These calculated values have been blurred a little, so none is exact.

The binding energy (positive if they attract) (between neutral defects) for the N_C-As_Si associate in 4H-SiC (P63mc), according to approximate HSE06, is 1.9 eV.
As for the P_N-Mg_Ga associate in gallium nitride (GaN) (remark: Mg_Ga–P_N can rearrange into a lower defect), the binding energy (positive if they attract) (between neutral defects) with approximate HSE06 comes out at 0.8 eV.
The approximate HSE06 data give the binding energy (positive if they attract) (between neutral defects) for the P_N-Ge_Ga associate in gallium nitride (GaN) as 0.16 eV.
Density functional theory with approximate HSE06 puts the binding energy (positive if they attract) (between neutral defects) for the P_S-C_S associate in 2H-MoS2 (P63/mmc) at about 0.85 eV.
[approximate HSE06] The binding energy (positive if they attract) (between neutral defects) for Al on Ga's site next to Cd on Ga's site in wurtzite GaN (P63mc) is -0.5 eV.
Approximate HSE06 | the Sr_Zr-Ge_Zr associate in m-ZrO2 (remark: the host may rearrange around Ge_Zr–Sr_Zr(0); the host may rearrange around Sr_Zr(0)) | binding energy (positive if they attract) (between neutral defects) | 1.5 eV
The approximate HSE06 number for the binding energy (positive if they attract) (between neutral defects) of the Vac_Be-F_O associate in wurtzite BeO (P63mc) is about 8.2 eV.
In the approximate HSE06 description of the Mn_Ga-Be_Ga associate in gallium nitride (GaN), the binding energy (positive if they attract) (between neutral defects) is 0.89 eV.
The approximate HSE06 functional places the binding energy (positive if they attract) (between neutral defects) for the Ga_Hf-Al_Zr associate in hafnium zirconium oxide (HfZrO4) (Pc, an ordered alloy) (remark: the host may rearrange around Al_Zr–Ga_Hf(0)) at about 1.04 eV.
Checked the approximate HSE06 binding energy (positive if they attract) (between neutral defects) for As on C's site next to Mg on C's site in C (Fd-3m) and got about 5.6 eV.
Q: What is the approximate HSE06 binding energy (positive if they attract) (between neutral defects) for the P_N-C_N associate in gallium nitride (GaN)? A: 0.2 eV.
For the Na_i-Ge_Si associate in α-quartz SiO2 (P3221), the binding energy (positive if they attract) (between neutral defects) expected from approximate HSE06 is about 1.40 eV.
Modelling the Si_Al-Be_Al associate in aluminum arsenide (AlAs) with approximate HSE06, one finds that the binding energy (positive if they attract) (between neutral defects) is 3.06 eV.
Turning to the H_i-O_N associate in h-BN, the approximate HSE06 binding energy (positive if they attract) (between neutral defects) amounts to 4.4 eV.
Approximate HSE06 predicts the binding energy (positive if they attract) (between neutral defects) for the N_O-Ga_Sn associate in rutile SnO2 to be about 0.54 eV.
If you need the binding energy (positive if they attract) (between neutral defects) for the Sc_Hf-N_O associate in hafnium zirconium oxide (HfZrO4) (Pc, an ordered alloy), approximate HSE06 gives 2.30 eV.
Within the approximate HSE06 approximation, the binding energy (positive if they attract) (between neutral defects) for B on N's site next to C on N's site in h-BN (P63/mmc) takes the value about 1.3 eV.
In the case of interstitial H next to interstitial H in rutile TiO2 (P42/mnm) (remark: sensitive to the host's soft mode), the binding energy (positive if they attract) (between neutral defects) from approximate HSE06 is about -0.1 eV.
